Neural-network predictions for known or invented materials:

Crystal; Space group; Theory; Result
Ni9Be3Si4; P4/mmm; ML-DFT (r2SCAN); plasma frequency 4.56 eV
Sc₆HfIn; P4/mmm; ML-DFT (r2SCAN); plasma frequency 1.98 eV
Sm₃Ga₂; I4/mcm; ML-DFT (r2SCAN); plasma frequency 1.88 eV
Hf₅Ti₃N; P6₃/mcm; ML-r²SCAN, from the Fermi surface; mean plasma frequency 2.19 eV
TaNbCr₄MoRh₁₂; Amm2; ML-DFT (r2SCAN); plasma frequency 2.93 eV
La₂AgGa₁₀; I4/mmm; ML-DFT (r2SCAN); plasma frequency 3.92 eV
Al₂ZnGa₈; C2/m; ML-DFT (r2SCAN); plasma frequency 7.67 eV
V3MoRh2; P3m1; ML-DFT (r2SCAN); plasma frequency 3.15 eV
Y₂CaAg₃; P4/mmm; ML-DFT (r2SCAN); plasma frequency 4.88 eV
Ho₅Tl₃; P6₃/mcm; ML-DFT (r2SCAN); plasma frequency 1.79 eV
MgTa₂Ni₉; P4/mmm; ML-DFT (r2SCAN); plasma frequency 2.01 eV
SrAg₅Ga₂; P3̄; ML-DFT (r2SCAN); plasma frequency 4.88 eV
Sr₂Mg₂Al₂In₃W₄N₇; Amm2; ML-DFT (r2SCAN); plasma frequency 2.68 eV
PtSnO; I4/mmm; ML-DFT (r2SCAN); plasma frequency 2.84 eV
ordered Sr₂.₅Ca₂.₅Mg; C2/m; ML-DFT (r2SCAN); plasma frequency 2.65 eV
Ti₆Co₂Ir; Immm; ML-DFT (r2SCAN); plasma frequency 1.82 eV
Ir5AlSn; P-6m2; ML-DFT (r2SCAN); plasma frequency 4.12 eV
Ca4MgAu5; P4/mmm; ML-DFT (r2SCAN); plasma frequency 6.14 eV
LaCu₂In₅; Immm; ML-DFT (r2SCAN); plasma frequency 4.53 eV
CuSc₅Se₄; C2/m; ML-r²SCAN+rVV10; plasma frequency 2.35 eV
NiInSn; I4/mmm; ML-DFT (r2SCAN); plasma frequency 6.14 eV
Co₃Si₂Mo₃Rh; P3m1; ML-DFT (r2SCAN); plasma frequency 2.12 eV
Ba₅AlAt₄; I4/m; ML-r²SCAN+rVV10; plasma frequency 1.58 eV
SrPd₂Sb₂; I4/mmm; ML-DFT (r2SCAN); plasma frequency 4.83 eV